These notes report only estimates from a machine-learned model of what the named methods would give, not calculations or measurements. Some random noise has been added.

Within the ML-estimated r2SCAN+rVV10 approximation, the relaxed film-substrate work of separation for Sn(100) on rock salt-structured VC(110) with 8.9 atoms/nm² of hydrogen between them (remark: this method has passed no lab check, and failed one on pairs that react) takes the value 0.8 J/m2.
The entry for the hafnium interstitial attached to a single S2V defect in diamond cubic silicon records the ML-estimated HSE06 hybrid DFT interstitial trapping energy (energy before capture minus energy after, neutral charge states throughout) as 3.0 eV.
Going by ML-estimated r2SCAN meta-GGA, the relaxed work of separation (cost per unit area of detaching the film, with the impurity on the more favourable face) for the In(101)/Al-ended aluminium diboride-structured AlB2(0001) interface after the addition of 5.7e14 atoms/cm² of phosphorus (remark: not checked against measurements) should be about 0.4 J/m2.
In this work, the dopant segregation energy for a single chlorine interstitial sitting between the ErS (relaxed from COD 1527342) film and the SiGe(110) surface (remark: an idealized interface) at the ML-estimated r2SCAN meta-GGA level is -4.69 eV.
Note on the Na_i–Nb_i pair in zinc telluride (ZnTe): binding energy (positive if they attract) (between neutral defects) with ML-estimated HSE06 hybrid DFT is 1.1 eV.
The relaxed separation work for the Ru(0001)/CrB-structured TaB(111) junction incorporating 9.8e14 atoms/cm² of boron (remark: this method has passed no lab check, and failed one on pairs that react), according to ML-estimated r2SCAN+rVV10, is 5.0 J/m2.
The ML-estimated HSE06 hybrid DFT result for the pair binding energy for neutral pair from neutral constituents (isolated defects minus complex) of the Re–Al complex (Re_{Hf}–Al_{i}) in hafnium oxide (Pca21, #29) is 5.0 eV.
Method: ML-estimated HSE06 hybrid DFT; property: binding energy (energy cost of separating the pair) for neutral pair from neutral constituents; structure: F_Ge-Ti_i in α-Ge; value: about 2.5 eV.
For a Mn–Au defect pair (MnGe–AuGe) in zinc blende Si0.5Ge0.5 (compositionally ordered alloy), we find the ML-estimated HSE06 hybrid DFT binding energy Eb (neutral defects, positive means attraction) to be 0.5 eV.
Based on ML-estimated r2SCAN meta-GGA, the segregation energy (minimum dopant energy over interface sites minus its energy within the semiconductor) for the Mg_Ge substitutional defect at the plane of contact between Sc (hcp) and Ge(001) (remark: an idealized interface) is estimated at -1.4 eV.
According to ML-estimated r2SCAN meta-GGA, the relaxed work of adhesion for SiO2(111) (α-cristobalite type) covered first with 1.0e15 atoms/cm² of aluminum and then with Cr(110) (remark: not checked against measurements) equals 1.6 J/m2.
For the interface segregation energy (lowest-energy interface site minus semiconductor bulk site) for the germanium-on-Si substitution at the Si(001) face beneath a layer of alpha-FeSi2 (remark: an idealized interface), the ML-estimated r2SCAN meta-GGA value is -0.29 eV.
[ML-estimated r2SCAN meta-GGA] The work of adhesion (energy per area to part the interface into relaxed surfaces, leaving the impurity where the energy is lower) for a layer of Pd(111) on a substrate of A-type sesquioxide-structured La2O3(0001) with 1.9 atoms/nm² of aluminum sandwiched between them (remark: not checked against measurements) is about 1.1 J/m2.
In this work, the dopant segregation energy (best interface site relative to the semiconductor interior, negative if the interface is preferred) for one nickel atom in an interstitial position located at the Si(111)/CaGe2 boundary (remark: an idealized interface) at the ML-estimated r2SCAN meta-GGA level is -0.70 eV.
